glassy Hf13.6Y13.2La8.2Si3.9O49.5N11.6 was studied in ML-r2SCAN+rVV10 (remark: a learned potential made the glass), where its energy of formation equals -3.31 eV per atom.
Within ML-r2SCAN+rVV10, glassy Al32.2Mg11.8B3.3O27.9N24.8 (remark: a learned potential made the glass) is found to have an elastic modulus of 169 GPa.
CuTa2As2S4 (space group R-3m) was studied in ML-r2SCAN, where its bulk modulus equals 60 GPa.
PbGeS2 (space group Pmc21) was studied in ML-HSE06, where its estimated bandgap equals 1.41 eV.
Within ML-r2SCAN+rVV10 with HSE06 band edges, Ti2AlN(0001) [P63/mmc]/Y2Ti2O7(100) [Fd-3m] (remark: this method failed a lab check) is found to have an electron barrier height of 0.47 eV.
Cu2Sb3Au (space group P-4m2) was studied in ML-r2SCAN, where its bulk resistivity at room temperature equals 18.4 micro-ohm cm.
Within ML-r2SCAN, CuCr4VS8 (space group R3m) is found to have an estimated bandgap of 0.00 eV.
Within ML-r2SCAN+rVV10, Pmc21 ScAlN2(100) [wurtzite (11-20)] on Fddd TiGe2(001) (remark: this method failed a lab check) is found to have a work of separation (WoS) of 2.15 J/m^2.
Within ML-HSE06 with spin-orbit coupling where it matters, averaged at 300 K, over all directions, chalcopyrite ZnSiSb2 (carriers: holes) is found to have a HSE06 mean hole effective mass m_h* of 0.232 mₑ.
Pt3Sn(111)/Al2O3(11−20) (corundum type) was studied in ML-r2SCAN+rVV10 with HSE06 band edges, where its electron barrier height equals 3.69 eV.
CsCuPaSe3 (space group Cmcm) was studied in ML-r2SCAN+rVV10, where its bulk modulus equals 33.7 GPa.
Within ML-r2SCAN+rVV10, amorphous Sb14Ge4Se56Te26 (remark: a learned potential made the glass) is found to have a gravimetric density of 5.07 g/cc.
W10Ag3Sn16 (space group I4/mmm) was studied in ML-HSE06, where its estimated bandgap equals 0.00 eV.
Within ML-r2SCAN, the (01-15) surface of KTmS2 (space group R-3m) is found to have an E_surf of 0.52 J/m^2.
Mo2Ba (space group P-1) was studied in ML-r2SCAN, where its bulk modulus equals 38.9 GPa.
Within ML-r2SCAN, a-SiO2/a-HfO2 (oxide layer: 75% Li + 25% Th) (remark: a learned potential made the glass; this method failed a lab check; the HfO2 is largely crystalline) is found to have a gate threshold voltage shift of -0.838 V.
1L h-BN/ZrC(100) was studied in ML-r2SCAN+rVV10 with HSE06 band edges (remark: this method failed a lab check), where its electron barrier height equals 2.40 eV.
Within ML-r2SCAN, a-Sr-Ti-Mg-W (22 at.% Ti, 3 at.% Mg and 3 at.% W, balance Sr) (remark: a learned potential made the glass) is found to have an energy of formation of 0.17 eV per atom.
Within ML-r2SCAN+rVV10, glassy Si32.4Ca3.6O55N9 (remark: a learned potential made the glass) is found to have a gravimetric density of 2.45 g/cc.
Strontium vacancy hopping in strontium tungstate (SrWO4) (space group I41/a) (ion charge: 2, path: the easiest) was studied in ML-HSE06 on a learned potential's paths, where its migration energy barrier equals 1.76 eV.
the interface of AlGaN (12.5% Al) with MgZnO (6.25% Mg), (0001) orientation, at the in-plane lattice constant of AlN was studied in ML-HSE06 with spin–orbit coupling (remark: this method failed a lab check), where its conduction band lineup (second layer measured from the first layer) equals -0.50 eV.
Within ML-HSE06 with spin–orbit coupling, the interface of AlAsSb (25% Sb) with HgCdS (18.75% Hg), (001) orientation, at the in-plane lattice constant of GaAs (remark: this method failed a lab check) is found to have a conduction band lineup (second layer measured from the first layer) of -0.96 eV.
Mg3Al2AgSb4Au7 (space group P4mm) was studied in ML-r2SCAN, where its plasma energy equals 5.21 eV.
Within ML-r2SCAN+rVV10, Tl(0001)/delafossite-structured PdCoO2(01−12) (remark: this method failed a lab check) is found to have an interfacial cleavage energy of 1.33 J/m^2.
Calcium replacing lanthanum (CaLa) in BaLa2Ir2H12Te (space group C2/m) was studied in an ML model of the study of a defect (r2SCAN, against HSE06's band edges) (remark: further charges may be stable), where its mid-gap defect formation energy in the most favourable chemical-potential limit equals 1.00 eV.
Within ML-r2SCAN with HSE06's shift, amorphous Ta44Ge25Zr19Ba12 oxide (remark: a learned potential made the glass; this method failed a lab check) is found to have an estimated optical band gap (Tauc) of 4.99 eV.
BiNiO(AsO4) (space group P-1) was studied in ML-r2SCAN+U+rVV10, where its bulk modulus equals 78 GPa.
Within ML-r2SCAN+D4, the (001) face of PtC2Se6O4F12 (space group P1) is found to have an ionization potential of 7.51 eV.
Within ML-r2SCAN+rVV10, NiAs(10-10) [P63/mmc]/SnSe(111) [Cmcm] (remark: this method failed a lab check) is found to have a work of separation (WoS) of 0.61 J/m^2.
Within ML-r2SCAN, Na4Y10Hg6Ir5 (space group P3) is found to have a bulk modulus of 53 GPa.
Within ML-r2SCAN+rVV10, Rb3Pb2US6 (space group P21) is found to have an effective mass of electrons of 13.4 mₑ.
glassy Si21.8La16.4O48.8N13 was studied in ML-r2SCAN (remark: a learned potential made the glass), where its ΔE_f equals -2.88 eV per atom.